# Values estimated by a neural network (not calculations)

Within ML-r2SCAN with HSE06 band edges, Sn on Sr's site in LiSrBiMoO6 in P21/m (in the growth that favours it most) (remark: further charges may be stable) is found to have a defect formation energy with EF halfway between the VBM and CBM of 1.26 eV.
Substitutional B on the S site in HfSnS3 in Pnma (growth conditions most conducive to defect formation) was studied in ML-r2SCAN+rVV10 with HSE06 band edges (remark: further charges may be stable), where its defect formation energy with EF halfway between the VBM and CBM equals 2.88 eV.
Within an ML model of the study of a defect (r2SCAN, against HSE06's band edges), a B interstitial defect in beta-Mg2Si (remark: further charges may be stable) is found to have a ΔEf of the defect at midgap under optimal growth conditions for its formation of 3.35 eV.
Li on Zn's site in Zn2TeSe in P-4m2 (in the growth that favours it most) was studied in ML-r2SCAN+rVV10 with HSE06 band edges (remark: further charges may be stable), where its defect formation energy with EF halfway between the VBM and CBM equals 0.00 eV.
Substitutional Rh on the H site in Lu(OH)3 in R-3 was studied in an ML model of the study of a defect (r2SCAN+rVV10, against HSE06's band edges) (remark: further charges may be stable), where its ΔEf of the defect at midgap under optimal growth conditions for its formation equals 2.36 eV.
Within ML-r2SCAN with HSE06 band edges, C on Cu's site in CuC2P3 in Cc (in the growth that favours it most) (remark: further charges may be stable) is found to have a defect formation energy with EF halfway between the VBM and CBM of 3.12 eV.
Within ML-r2SCAN+rVV10 with HSE06 band edges, substitutional Ru on the W site in WMoSe2S2 in P-6m2 (growth conditions most conducive to defect formation) (remark: further charges may be stable) is found to have a defect formation energy with EF halfway between the VBM and CBM of 1.68 eV.
Within an ML model of the study of a defect (r2SCAN, against HSE06's band edges), interstitial H in YBeAlO4 in Pnma (remark: further charges may be stable) is found to have a ΔEf of the defect at midgap under optimal growth conditions for its formation of 1.39 eV.
Substitutional Ho on the Sr site in Sr3PBr3 in I4_132 was studied in an ML model of the study of a defect (r2SCAN+rVV10, against HSE06's band edges, with one trapped carrier's self-interaction removed) (remark: further charges may be stable), where its ΔEf of the defect at midgap under optimal growth conditions for its formation equals 0.17 eV.
Within an ML model of the study of a defect (r2SCAN, against HSE06's band edges), a H interstitial defect in Li6MgO4 in P4_2/nmc (remark: further charges may be stable) is found to have a ΔEf of the defect at midgap under optimal growth conditions for its formation of 1.63 eV.
Within an ML model of the study of a defect (r2SCAN, against HSE06's band edges, with one trapped carrier's self-interaction removed), substitutional Al on the Zn site in ZnTe in P6_3mc (remark: further charges may be stable) is found to have a ΔEf of the defect at midgap under optimal growth conditions for its formation of 0.35 eV.
Substitutional Li on the Cd site in CdAlSbTe in Pmn2_1 was studied in an ML model of the study of a defect (r2SCAN+rVV10, against HSE06's band edges) (remark: further charges may be stable), where its ΔEf of the defect at midgap under optimal growth conditions for its formation equals 0.16 eV.